# Neural-network predictions for materials that may not exist (not first-principles results)

[ML-r2SCANh] tohdite (Al5HO8): static k value = 9
[an ML model of the study of a defect (r2SCAN+rVV10, against HSE06's band edges)] ordered In0.5Ga0.5Sb [P-4m2], interstitial Zn atom (remark: further charges may be stable): E_f(defect) at EF = (EV + EC)/2 for the most favorable chemical potentials = 1.4 eV
[ML-r2SCAN+rVV10] C11H12Cl2N2S2 [Fdd2]: effective mass of a hole (m*h) = 9 m_e
[ML-r2SCAN] Co7SiW4 [R-3m]: electrical resistivity at 300 K = 76 μΩ cm
[ML-HSE06 with spin–orbit coupling] interface of In0.3125Ga0.6875As0.8125P0.1875 with AlAsSb (43.75% Sb) on GaAs(110) (remark: this method failed a lab check): valence band offset Ev(In0.3125Ga0.6875As0.8125P0.1875) − Ev(AlAs0.5625Sb0.4375) = -0.1 eV
[an ML model of a learned potential] glassy Al-Ta-O-N (cation ratio Al:Ta = 70:30, N/(N+O) = 0.4): mass per unit volume = 5.1 g/cm^3
[ML-r2SCAN with HSE06's shift] glassy hafnium germanium lanthanum oxide (Ge/(Hf+Ge+La) = 0.2, La/(Hf+Ge+La) = 0.03) (remark: a learned potential made the glass; this method failed a lab check): predicted Tauc band gap = 5.3 eV
[ML-r2SCAN] Ni3SiO5 [Pnma], at 300 K: isotopically pure lattice thermal conductivity = 11 W m-1 K-1